Estimates, from a fitted model

# ML-estimated thermal conductivity λ [W/(cm K)]; ML-estimated Youngs modulus [gigapascals]; ML-estimated Debye temperature [K]
Mo$_6$GaS$_8$ is 0.0275, 81, 290
Bi(LaO2)3 is 0.0159, 113, 310
Ca$_{2.88}$Fe$_{0.09}$Mn$_{0.03}$Al$_{1.94}$Y$_{0.06}$Si$_3$O$_{12}$ is 0.065, 257, 805
Zr$_{0.25}$Ti$_{0.75}$CoSb is 0.138, 195, 404
BaMnVO$_5$H (P2$_1$2$_1$2$_1$) is 0.0166, 79, 353
Mg$_{0.12}$Be$_{0.04}$Zn$_{0.84}$Se$_{0.9}$S$_{0.1}$ (F-43m) is 0.0312, 73, 277
NbTb$_3$O$_7$ is 0.0098, 195, 437
Al$_2$Si$_2$O$_7$ is 0.097, 234, 805
SnSiO4 is 0.196, 195, 571
Pt$_{1.12}$Ir$_{0.98}$Sb$_{0.675}$Mg$_{0.225}$ is 0.099, 175, 233
BaFPbAsS3 is 0.0066, 39.6, 193
CuGe$_2$ is 0.393, 104, 321
In$_4$ZnBaS$_8$ is 0.0096, 58, 243
Cr$_5$Cu$_5$La$_3$O$_7$ is 0.0289, 124, 334
P0.9958Se0.0042 is 0.219, 47.6, 300
In$_5$La$_3$O$_{12}$ is 0.0453, 152, 397
TlAlTe$_2$ is 0.0061, 36.2, 153
FeCu$_{0.7}$Ag$_{0.3}$Se$_2$ is 0.0394, 47.8, 217
Bi$_2$H$_5$PdC$_2$Cl$_7$ is 0.0073, 16.9, 156
AgTl$_3$S$_2$ is 0.00455, 24.8, 117
Li$_2$BrDyF$_8$ is 0.0110, 42.8, 270
AlRb$_3$H$_6$ is 0.0157, 28.1, 255
Ni12P7Ca2 is 0.079, 190, 424
Pd$_3$Sc$_3$Sb$_4$ (I-43d) is 0.0298, 117, 283
Bi$_4$Se$_{18}$Si$_3$Sn$_6$ is 0.0059, 40.2, 178
PdAsS3 is 0.052, 31.7, 191
CoCa$_4$B$_3$O$_{10}$ is 0.0265, 113, 521
Ca$_{0.9538}$Sr$_{0.0502}$Ni$_{0.982}$Fe$_{0.011}$Mn$_{0.003}$C$_2$O$_6$ is 0.0472, 121, 546
La0.2Eu0.8Rh is 0.135, 70, 178
Yb2Lu2B2Si6O21 is 0.0456, 195, 530
PrSr$_4$B$_3$O$_{10}$ is 0.0141, 96, 401
InSi7 is 0.167, 122, 455